Estimates for ideal, clean interfaces

* PdGa (110) on a KZnF<sub>3</sub> (110) substrate: ML-estimated r2SCAN+rVV10 (remark: this method failed a lab check: work of separation) work per unit area to separate the interface into two free surfaces 0.84 J m-2